Estimates, from a fitted model

# ML-estimated surface electron affinity [electron-volts]; ML-estimated energy of formation [eV/atom]; ML-estimated melting temperature T_m [kelvins]
AlTeC3SNCl5, 3.46 -0.49 435
SnH6I3NO (Pc), 3.40 -0.55 519
K0.99Li0.01H, 0.52 -0.30 830
TiH6PSnBr3, 3.66 -0.48 468
Cs3GaN2 (P21/c), 0.60 -0.27 804
Ga2Ca2GeTe2Se, 3.61 -1.00 1192
FeAl3Cl11, 3.95 -1.67 521
beryllium phosphide, 3.28 -0.49 1981